{"formula": "lanthanum indium niobium oxide (La2InNb3O12)", "sg": "C2/c, no. 15", "xc": "ML-HSEsol", "remark": "without LO-TO splitting", "highest optical phonon frequency at Γ [1/cm]": 861}
{"formula": "(10-11) ordered Ba0.5Ca0.5S surface", "sg": "R-3m, no. 166", "case": "from the bulk band edges", "xc": "ML-DFT-r2SCAN", "ionization potential [eV]": 4.2}
{"formula": "amorphous Si45Sr30Al25 oxide", "xc": "ML-DFT-HSE06", "remark": "a learned potential made the glass", "predicted gap with tail states [eV]": 5.4}
{"formula": "NaTi2V3Cr4O24", "sg": "Pnma", "xc": "ML-DFT-r2SCAN", "r2SCAN electronic dielectric constant": 4.3}
{"formula": "a-SiO2/a-HfO2 (oxide layer: 75% Ce + 25% Hg)", "xc": "ML-DFT-r2SCAN", "remark": "a learned potential made the glass; this method failed a lab check; the HfO2 is largely crystalline", "shift in threshold voltage [V]": -0.56}
{"formula": "Mg(0001) (P63/mmc) contact to Cs2SnCl6(111) (Fm-3m)", "xc": "ML-r2SCAN+rVV10 with HSE06 band edges", "remark": "this method failed a lab check", "n-type barrier height [eV]": 0.1}
{"formula": "lutetium scandium gallium oxide (Lu2Sc2Ga2O9)", "sg": "I4/m, no. 87", "xc": "ML-DFT-r2SCAN", "static k value": 16}
{"formula": "melt-quenched amorphous B85Ge15", "xc": "ML-DFT-r2SCAN", "remark": "a learned potential made the glass", "volumetric mass density [g cm⁻³]": 4.8}
{"formula": "calcium tin oxide (Ca6Sn2O)", "sg": "Fm-3m, no. 225", "xc": "ML-r2SCAN+rVV10", "formation energy from the elements [eV/atom]": -1.3}
{"formula": "Ho3Te4", "sg": "P21/m", "xc": "ML-DFT-r2SCAN", "remark": "4f levels left out", "predicted energy band gap [eV]": 0.0}
{"formula": "LaYCaCu intermetallic", "sg": "Amm2, no. 38", "xc": "ML-DFT-r2SCAN", "formation energy from the elements [eV/atom]": 0.0}
{"formula": "LaTiSiO4N", "sg": "Cc, no. 9", "xc": "ML-r2SCAN+rVV10", "effective mass (holes) [m_0]": 2.7}
{"formula": "Ga3Si3S7", "sg": "P3m1, no. 156", "xc": "ML-r2SCAN+rVV10", "formation energy from the elements [eV/atom]": -0.6}
{"formula": "Bi2SeS2", "sg": "P2/m, no. 10", "xc": "ML-r2SCAN+rVV10", "mean κ_lat at 300 K with no phonon–isotope scattering (r2SCAN phonon BTE) [W/m·K]": 1.6}
{"formula": "C5H12N8O8", "sg": "P42", "case": "(100) surface", "xc": "ML-DFT-r2SCAN", "ionization potential [eV]": 6.5}
{"formula": "La2VN2", "sg": "C2/m", "xc": "ML-DFT-r2SCAN", "formation energy from the elements [eV/atom]": -1.2}